Neural-network predictions.

[ML-HSE06] Ac2MnCrS4O4 in P-3m1, No. 164: predicted energy band gap = 1.03 eV
[ML-HSE06] Ga4Ag5Ge4Pd5 in P-42m, No. 111: predicted energy band gap = 0.00 eV
[ML-HSE06] NaGe2Si21O48 in P1: predicted energy band gap = 1.57 eV
[ML-HSE06] RbBaBi2MnFe3O10 in Pmm2, No. 25: predicted energy band gap = 2.14 eV
[ML-HSE06] beryllium indium selenide (BeIn5Se8) in F-43m, No. 216: predicted energy band gap = 0.00 eV
[ML-GW (G0W0@r2SCAN)] YBO2Te in Cmc21, No. 36: predicted energy band gap = 3.22 eV
[ML-HSE06] LiAcOI2 in P4/nmm, No. 129: predicted energy band gap = 4.39 eV
[ML-HSE06] Sr2AgGaO6 in P21/c: predicted energy band gap = 2.03 eV
[ML-HSE06] YAl3Br4Cl8 in P3112, No. 151: predicted energy band gap = 5.38 eV
[ML-HSE06+D3] silver magnesium tin sulfide (Ag2MgSnS4) in I-42m, No. 121: predicted energy band gap = 1.82 eV
[ML-HSE06] Rb5InPb8 intermetallic in R-3m, No. 166: predicted energy band gap = 0.46 eV
[ML-HSE06] Al2B24C in Pnn2, No. 34: predicted energy band gap = 1.21 eV
[ML-HSE06] Be9Al22Si9As40 in P2: predicted energy band gap = 1.70 eV
[ML-HSE06] cesium zirconium tin oxide (Cs2Zr5SnO12) in R-3m, No. 166: predicted energy band gap = 3.76 eV
[ML-HSE06] Hf4MnReO12 in Pbcn: predicted energy band gap = 1.50 eV
[ML-HSE06] LaCaSn6 intermetallic in Pm, No. 6: predicted energy band gap = 0.00 eV